Estimated by a model fitted to DFT

ML-predicted HSE06 gives fluorine replacing an arsenic atom next to interstitial iron in zinc-blende BAs an energy released by the reaction F_As(-2) + Fe_i(0) → F_As–Fe_i(-2) of 1.89 eV.
ML-predicted HSE06 gives the P_Si-Li_i pair in 4H-SiC [P63mc] a binding energy (positive if they attract) (between neutral defects) of 1.04 eV.
ML-estimated HSE06 gives Al on Ca's site next to In on Ca's site in cubic CaF2 a pair binding energy at total charge +2 of -0.1 eV.
surrogate HSE06 gives Ba at a site normally held by Hf in the first coordination shell of Li substituting for Hf in baddeleyite-type HfO2 an association energy for Ba_Hf(-2) + Li_Hf(-3) → Ba_Hf–Li_Hf(-5) of -0.52 eV.
ML-HSE06 predicts that the nearest-neighbour pair of the Al-on-Zr substitution and the Cl_i defect in monoclinic ZrO2 [P21/c] has a binding energy (positive if they attract) (Al_Zr(-1) + Cl_i(+1) → Al_Zr–Cl_i(0)) of 1.19 eV.
ML-estimated HSE06 gives As at a site normally held by O directly beside the Si-on-Al substitution in alpha-Al2O3 [R-3c] a binding energy when E_F lies at the valence band's top of -1.25 eV.
surrogate HSE06 gives the Be-on-Si substitution directly beside one As atom in place of a host Si atom in α-quartz SiO2 a Fermi-level-dependent binding energy at mid-gap of 2.58 eV.
ML-predicted HSE06 predicts that Sr on Hf's site next to interstitial K in HfZrO4 [Pc] (an ordered alloy) has a pair binding energy for a Fermi level at the host's own trapped hole's level of -0.01 eV.
ML-HSE06 gives the C interstitial immediately neighbouring a single Ge vacancy in germanium a binding energy for v_Ge(0) + C_i(+1) → v_Ge–C_i(+1) of 2.62 eV.
surrogate HSE06 predicts that the first-neighbour pair formed by Ge substituting for C and a single Te atom replacing C in diamond has a binding energy of the complex formed via Ge_C(0) + Te_C(0) → Ge_C–Te_C(0) of -1.13 eV.
ML-predicted HSE06 predicts that a complex of Ga on the O site and a Zn_Si substitution in Si2N2O [Cmc21] has a binding energy (positive if they attract) (Ga_O(+1) + Zn_Si(-1) → Ga_O–Zn_Si(0)) of 3.21 eV.
ML-estimated HSE06 predicts that S at a site normally held by N in the first coordination shell of a single N atom replacing B in h-BN [P63/mmc] has a E_B (neutral) of 3.18 eV.
ML-HSE06 predicts that a complex of palladium on the silicon site and palladium on the silicon site in silicon has a binding energy when E_F lies at the conduction band's bottom of 1.04 eV.
estimated HSE06 predicts that the Li_i-N_i complex in cubic Y2O3 [Ia-3] has an energy gain upon Li_i(+1) + N_i(+3) → Li_i–N_i(+4) of -0.47 eV.
ML-HSE06 gives the C_O-Zr_Sc pair in bixbyite Sc2O3 an association energy for C_O(+6) + Zr_Sc(+1) → C_O–Zr_Sc(+7) of -1.69 eV.
estimated HSE06 predicts that a F_i interstitial beside substitutional arsenic on the molybdenum sublattice in bulk 2H-MoS2 has a binding energy of the pair in charge state -2 of -0.29 eV.
ML-predicted HSE06 gives a Cu atom occupying a Ga site next to a Sn atom occupying a Ga site in β-Ga2O3 a binding energy for all-neutral constituents of 2.94 eV.
estimated HSE06 predicts that substitutional Be on the Al sublattice paired with Fe on the Al site in wurtzite AlN has a binding energy (positive if they attract) (Be_Al(0) + Fe_Al(0) → Be_Al–Fe_Al(0)) of 0.29 eV.
estimated HSE06 predicts that the C_O-Sb_Ge complex in tetragonal GeO2 has a binding energy evaluated at the conduction band's bottom of 1.51 eV.
ML-HSE06 gives the Ga_i-N_i complex in wurtzite GaN a binding energy (positive if they attract) (Ga_i(+2) + N_i(0) → Ga_i–N_i(+2)) of 2.69 eV.
estimated HSE06 predicts that a Cu atom occupying a Ga site paired with I substituting for As in zinc-blende GaAs [F-43m] has a binding energy (positive if they attract) (between neutral defects) of 3.52 eV.
estimated HSE06 gives a complex of a nitrogen vacancy and a K_i interstitial in β-Si3N4 a binding energy associated with v_N(-1) + K_i(+1) → v_N–K_i(0) of 2.1 eV.
ML-predicted HSE06 predicts that the Y_In substitutional defect in the first coordination shell of Li at an interstitial site in bixbyite In2O3 [Ia-3] has a binding energy with pair and constituents neutral of 0.01 eV.
estimated hybrid DFT (HSE06) predicts that a complex of phosphorus on the gallium site and the vanadium interstitial in zincblende gallium antimonide [No. 216] has a pair binding energy (P_{Ga}⁰ + vanadium_{i}⁰ → (P_{Ga}-vanadium_{i})⁰, positive = bound) of 0.83 eV.
ML-predicted HSE06 predicts that a complex of a single In atom replacing Sn and a single Se atom replacing O at nearest-neighbour separation in rutile SnO2 has a binding energy (positive if they attract) (between neutral defects) of 1.17 eV.
ML-HSE06 gives an extra Cu atom between lattice sites next to a single Ta atom replacing In in In0.5Ga0.5As, with In and Ga in alternate (001) planes (the real alloy is mostly random) a binding energy (positive if they attract) (between neutral defects) of 0.29 eV.
ML-HSE06 predicts that B in place of one Zr atom paired with P substituting for Zr in zircon, ZrSiO4 has a pair binding energy (B_Zr(-1) + P_Zr(-3) → B_Zr–P_Zr(-4)) of 0.09 eV.
surrogate HSE06 predicts that the Nb-on-Si substitution with a vacant Si site as its nearest neighbour in SiGe, ordered as zinc blende (the real alloy is random) has a neutral complex dissociation energy of 0.78 eV.
ML-estimated HSE06 predicts that a nearest-neighbor pair of Sn on the Zn site and substitutional F on the Te sublattice in ZnTe [F-43m] has a binding energy (positive if they attract) (F_Te(+1) + Sn_Zn(+2) → F_Te–Sn_Zn(+3)) of -0.45 eV.
ML-estimated HSE06 gives the As_Cu-F_O pair in cuprite Cu2O a binding energy (positive if they attract) (Fermi level at the conduction band's bottom) of 0.64 eV.
ML-HSE06 gives tin on the zinc site next to an oxygen interstitial in wurtzite ZnO a binding energy (positive if they attract) (Sn_Zn(+1) + O_i(0) + e⁻ → Sn_Zn–O_i(0)) of 0.7 eV.